Q: What does ML-r²SCAN+U give for MgMnTi2O6 (P21, #4)?
A: The vibrational free energy (100 K) is 70 meV/atom.

Task: estimate the ML-r²SCAN+rVV10 result for NaDyTe2 (R-3m, #166).
Answer: vibrational free energy (100 K) 11 meV/atom

Q: What does ML-r2SCAN meta-GGA give for EuSnAsF (P4/nmm, #129)?
A: The vibrational free energy (100 K) is 19 meV/atom.

Task: estimate the ML-r²SCAN+rVV10 result for KGaTe2 (I4/mcm, #140).
Answer: vibrational free energy (100 K) 13 meV/atom

Task: estimate the ML-r2SCAN meta-GGA result for La3OsO7 (Cmcm, #63).
Answer: vibrational free energy (100 K) 52 meV/atom

Task: estimate the ML-r2SCAN meta-GGA result for Bi15GdS24 (C2, #5).
Answer: vibrational free energy (100 K) 21 meV/atom

Q: What does ML-r²SCAN+rVV10 give for Sn4Bi2Se7 (P-1, #2)?
A: The vibrational free energy (100 K) is 7 meV/atom.

Task: estimate the ML-r2SCAN meta-GGA result for PuAsO4 (P21/c, #14).
Answer: vibrational free energy (100 K) 66 meV/atom

Task: estimate the ML-r2SCAN meta-GGA result for Cu3MnS4 (P-43m, #215).
Answer: vibrational free energy (100 K) 36 meV/atom

Q: What does ML-r²SCAN+U give for CsFeMo2O8 (P-3, #147)?
A: The vibrational free energy (100 K) is 62 meV/atom.

Task: estimate the ML-r²SCAN+rVV10 result for Mg3Al4ZnInGa3Se16 (I-4, #82).
Answer: vibrational free energy (100 K) 29 meV/atom

Task: estimate the ML-r2SCAN meta-GGA result for SrSiOS2 (P212121, #19).
Answer: vibrational free energy (100 K) 55 meV/atom

Q: What does ML-r2SCAN meta-GGA give for SnCa5S6 (P32, #145)?
A: The vibrational free energy (100 K) is 31 meV/atom.

Q: What does ML-r²SCAN+U give for Ba2MnMoO6 (P42/mnm)?
A: The vibrational free energy (100 K) is 50 meV/atom.

Q: What does ML-r2SCAN meta-GGA give for K6Mg3Cu2O9 (R-3, #148)?
A: The vibrational free energy (100 K) is 53 meV/atom.

Task: estimate the ML-r²SCAN+U result for Fe6MnO8 (Fm-3m, #225).
Answer: vibrational free energy (100 K) 57 meV/atom

Task: estimate the ML-r2SCAN meta-GGA result for Y3MgAlS7 (P63, #173).
Answer: vibrational free energy (100 K) 39 meV/atom

Q: What does ML-r²SCAN+U give for Fe2SnB2AsO10 (P-1, #2)?
A: The vibrational free energy (100 K) is 89 meV/atom.

Q: What does ML-r²SCAN+U give for MgMn2(AsO3)2 (R-3, #148)?
A: The vibrational free energy (100 K) is 60 meV/atom.

Task: estimate the ML-r²SCAN+rVV10 result for ZrAs2O7 (Fddd).
Answer: vibrational free energy (100 K) 76 meV/atom

Q: What does ML-r2SCAN meta-GGA give for CuRbAsSe (R3m, #160)?
A: The vibrational free energy (100 K) is 13 meV/atom.

Q: What does ML-r2SCAN meta-GGA give for EuRhAsF (P4/nmm, #129)?
A: The vibrational free energy (100 K) is 27 meV/atom.

Q: What does ML-r2SCAN meta-GGA give for NiZnO2 (Pna21, #33)?
A: The vibrational free energy (100 K) is 59 meV/atom.

Task: estimate the ML-r²SCAN+rVV10 result for Zr2C (R-3m).
Answer: vibrational free energy (100 K) 54 meV/atom

Task: estimate the ML-r²SCAN+U result for Cd2ZnV2O8 (Cmce, #64).
Answer: vibrational free energy (100 K) 64 meV/atom

Task: estimate the ML-r2SCAN meta-GGA result for NaCdVO4 (Cmcm).
Answer: vibrational free energy (100 K) 60 meV/atom

Task: estimate the ML-r2SCAN meta-GGA result for TaNb8SiPt10 (P-3m1, #164).
Answer: vibrational free energy (100 K) 23 meV/atom

Q: What does ML-r2SCAN meta-GGA give for K2CaI4 (Pbam, #55)?
A: The vibrational free energy (100 K) is 4 meV/atom.

Task: estimate the ML-r2SCAN meta-GGA result for Ba8Ta7Ag9O30 (P-1, #2).
Answer: vibrational free energy (100 K) 46 meV/atom

Task: estimate the ML-r2SCAN meta-GGA result for LaF3 (P6/mmm, #191).
Answer: vibrational free energy (100 K) 40 meV/atom

Q: What does ML-r2SCAN meta-GGA give for Ag2InBTe4 (I-42d, #122)?
A: The vibrational free energy (100 K) is 18 meV/atom.

Task: estimate the ML-r²SCAN+rVV10 result for ordered Cs1.5Na0.5Sb (C2/c, #15).
Answer: vibrational free energy (100 K) 0 meV/atom